Surrogate-model predictions

formula; theory; remark; work of separation [J/m²]
HfMo₂(110) [Fd3̄m]/LaCuO₃(101̄4) [R3̄c]; estimated r2SCAN+rVV10; -; 5.92
niobium nitride (101̄0) [P6̄m2]/zinc gallium telluride (100) [I4̄]; estimated r2SCAN+rVV10; this method failed a lab check: work of separation; 0.34
Cu₂CdSiTe₄(001) [I4̄2m]/NaInS₂(101̄4) [R3̄m]; estimated r2SCAN+rVV10; -; 0.44
titanium monoboride (101) [Pnma]/NbPd₃(001) [I4/mmm]; estimated r2SCAN+rVV10; -; 4.91
SrZn₂P₂(101̄1) [P3̄m1]/lead titanate (100) [P4mm]; estimated r2SCAN+rVV10; -; 1.16
zirconium(101̄1) [P6₃/mmc]/dicalcium silicate (010) [Pnma]; estimated r2SCAN+rVV10; this method failed a lab check: work of separation; 1.55
R-3m BaTiF6(01-12) on Fm-3m SrTe(100); estimated r2SCAN+rVV10; -; 0.49
Pm-3m YZn(110) on P63/mmc Mg(10-10); estimated r2SCAN+rVV10; -; 1.88
AlTi₄N₃(0001) [P6₃/mmc]/thallium iodide (001) [Cmcm]; estimated r2SCAN+rVV10; this method failed a lab check: work of separation; 1.36
niobium tetratelluride (100) [P4/mcc]/Ni₂In₃(011̄1) [P3̄m1]; estimated r2SCAN+rVV10; -; 0.98
Zr₃Si(100) [P4₂/n]/zinc thiogallate (100) [I4̄]; estimated r2SCAN+rVV10; this method failed a lab check: work of separation; 2.36
Fm-3m ThGe(100) on I4/mmm SrGa4(103); estimated r2SCAN+rVV10; -; 1.51
gold(110) [Fm3̄m]/PtCoO₂(011̄2) [R3̄m]; estimated r2SCAN+rVV10; -; 1.74
aluminum phosphide (111)B [F4̄3m]/lithium telluride (111) [Fm3̄m]; estimated r2SCAN+rVV10; -; 0.46
Pm-3m HoRh(100) on I4/mcm SrS2(001); estimated r2SCAN+rVV10; this method failed a lab check: work of separation; 2.96
cobalt(0001) [P6₃/mmc]/thorium monophosphide (100) [Fm3̄m]; estimated r2SCAN+rVV10; -; 2.75
nickel monoboride (010) [Cmcm]/titanium nitride (100) [Fm3̄m]; estimated r2SCAN+rVV10; -; 3.02
Pb(111) on HfO2(001) (tetragonal zirconia structure); estimated r2SCAN+rVV10; this method failed a lab check: a work of adhesion's change between two substrates; 0.45
titanium monosilicide (110) [Pnma]/CaAg(010) [Cmcm]; estimated r2SCAN+rVV10; -; 1.61
platinum monogermanide (001) [Pnma]/magnesium iodide (0001) [P3̄m1]; estimated r2SCAN+rVV10; this method failed a lab check: work of separation; 0.24
zinc telluride (110) [F4̄3m]/lithium cyanamide (101) [I4/mmm]; estimated r2SCAN+rVV10; -; 0.26
Pbam PbZrO3(100) on P4/nmm NdOCl(001); estimated r2SCAN+rVV10; -; 0.55
scandium monogermanide (111) [Cmcm]/tantalum diboride (0001) [P6/mmm]; estimated r2SCAN+rVV10; -; 3.62
Pt₆Si₅(001) [P2₁/m]/Ti₂GaC(101̄0) [P6₃/mmc]; estimated r2SCAN+rVV10; -; 2.33